A fitted model's guesses.

junction between AgNbO$_3$ and SrHf$_{0.25}$Sn$_{0.75}$O$_3$, coherently strained to (001)-oriented KTaO$_3$ by an ML model of a dielectric-dependent hybrid+SOC (remark: this method failed a lab check) => conduction band offset ΔE$_c$ (positive if lower in AgNbO$_3$) 1.88 eV
junction between LaGaO$_3$ and Ba$_{0.5}$Ca$_{0.5}$Zr$_{0.25}$Hf$_{0.75}$O$_3$, coherently strained to (001)-oriented NaTa$_{0.25}$Nb$_{0.75}$O$_3$ by an ML model of a dielectric-dependent hybrid+SOC (remark: this method failed a lab check) => conduction band offset ΔE$_c$ (positive if lower in LaGaO$_3$) -0.29 eV
junction between SrTi$_{0.25}$Ge$_{0.75}$O$_3$ and Sr$_{0.5}$Ca$_{0.5}$Zr$_{0.75}$Ti$_{0.25}$O$_3$, coherently strained to (001)-oriented KNbO$_3$ by an ML model of a dielectric-dependent hybrid+SOC (remark: this method failed a lab check) => conduction band offset ΔE$_c$ (positive if lower in SrTi$_{0.25}$Ge$_{0.75}$O$_3$) 0.56 eV
β-AlGaO3/β-Al0.75Ga1.25O3 on β-AlIn0.5Ga0.5O3(−201) by an ML model of a dielectric-dependent hybrid+SOC (remark: this method failed a lab check) => conduction band offset ΔE$_c$ (positive if lower in β-AlGaO$_3$) -0.24 eV